## Ti3SeCl7 (P3)
ML-r²SCAN+U+rVV10 results
hole effective mass: 8.0 m0

## β-AlGaO3/β-AlIn0.25Ga0.75O3 heterojunction, (010) orientation, at the in-plane lattice constant of β-Al1.5In0.25Ga0.25O3
an ML model of a dielectric-dependent hybrid + SOC results
remark: this method failed a lab check
valence band offset of β-AlGaO3 with respect to β-AlIn0.25Ga0.75O3: 0.06 eV

## amorphous Si19.5Ta10.5Sc1.9O68.1
an ML model of a learned potential results
density: 3.87 g cm⁻³

## VO(PO4) (Cc)
ML-HSE results
estimated Eg: 3.27 eV

## KSr3CrSe6 (R-3c)
ML-r²SCAN results
remark: without LO-TO splitting
ω_max(Γ): 233 cm^-1

## MgGeO2 (P-4m2)
ML-r²SCAN results
clamped-ion dielectric permittivity ε(∞): 4.14

## Nb7TeIr4Rh7N (P4/mbm)
ML-r²SCAN results
estimated Eg: 0.00 eV

## Sc2ZrN2 (R-3m)
ML-r²SCAN results
K0: 140 GPa

## Cs2MoS4 (Pnma), (210) face
ML-r²SCAN+rVV10 results
surface energy γ: 0.25 J m-2

## P63/mmc MoS2(0001) on Cmc21 SrBi2Ta2O9(110)
ML-r²SCAN+rVV10 with HSE06 band edges results
valence band offset of MoS2 with respect to SrBi2Ta2O9: 1.48 eV

## amorphous Sc18.6Si17.9O63.6
ML-r²SCAN results
remark: a learned potential made the glass
estimated bandgap energy with band tails included: 4.27 eV

## In4Pb3Se5S3 (P-1), (01-1) surface
ML-r²SCAN+rVV10 results
surface energy γ: 0.41 J m-2

## Ni2HfGa (P63/mmc), (11-20) surface
ML-r²SCAN results
surface energy γ: 2.14 J m-2

## Ba2Pd3AlGe4 (I4/mmm)
ML-r²SCAN results
estimated Eg: 0.00 eV

## a-Pr0.7Ho0.3O1.5/1L MoSe2 gate stack
ML-r²SCAN with hybrid band edges results
remark: a learned potential made the glass; this method failed a lab check; 4f levels left out
ΔEc (Pr0.7Ho0.3O1.5 relative to MoSe2): 3.14 eV

## Ir (111)/1L SnS contact
ML-r²SCAN+rVV10 with HSE06 band edges results
remark: this method failed a lab check
Schottky barrier height for electrons: 0.96 eV